Estimates for ideal, clean interfaces

According to estimated r2SCAN+rVV10, Im-3m Ta(110) on P4/nmm SnO(001) (remark: this method failed a lab check: work of separation) has a W_sep of 1.52 J/m^2. According to estimated r2SCAN+rVV10, Fm-3m ScB12(111) on P-31m CaSb2O6(11-20) (remark: this method failed a lab check: work of separation) has a W_sep of 3.74 J/m^2. At the estimated r2SCAN+rVV10 level, cubic YNiBi (100) grown on rock-salt MgO (100) shows a W_sep of 0.8 J/m^2. According to estimated r2SCAN+rVV10, hexagonal Pt₂Si₃ (101̄0) grown on rock-salt PaAs (100) has a W_sep of 1.9 J/m^2.